Calculated results with some random noise added

With approximate HSE06, we obtain for the Be_In-C_P pair in zinc-blende InP (space group F-43m) (remark: Be_In–C_P(+3) has rearranged away from the named sites) a position of the +3/-1 level above the VBM of 0.59 eV.
With approximate HSE06, we obtain for S on O's site next to S on O's site in monoclinic HfO2 (remark: a level of S_O–S_O may be missing) a ε(+4/+2) − E_V of 2 eV.
Calculations on Ti in place of one Mg atom beside a Li atom occupying a Mg site in rock-salt MgO with approximate HSE06 yield a transition level for +1/0 relative to the VBM of 3.3 eV.
Calculations on the Ga_Si-Mg_Si complex in α-quartz SiO2 with approximate HSE06 (remark: Ga_Si–Mg_Si(-3) may not be converged) yield an energy of the -2/-3 transition above the valence band top of 4.81 eV.
With approximate HSE06, we obtain for the first-neighbour pair formed by a vacancy left by a missing Si atom and B at a site normally held by Si in 4H-SiC (remark: B_Si–v_Si can rearrange into a lower defect) a thermodynamic charge transition level (-1/-2) from the valence band of 2 eV.
With approximate HSE06, we obtain for C occupying one O site immediately neighbouring a vacancy on the O sublattice in Hf0.5Zr0.5O2 in hafnia's polar orthorhombic form, with Hf and Zr in alternate (001) planes a transition level for +2/0 relative to the VBM of 2.74 eV.
Calculations on carbon substituting for gallium next to indium at a gallium site in wurtzite GaN (space group P63mc) with approximate HSE06 yield a +2/+1 thermodynamic level (from VBM) of -0.01 eV.
With approximate HSE06, we obtain for the N_O-Si_Sc complex in cubic Sc2O3 (space group Ia-3) (remark: N_O–Si_Sc(+6) may not be converged; the host may rearrange around N_O–Si_Sc(+6)) a thermodynamic charge transition level (+6/+5) from the valence band of 0.85 eV.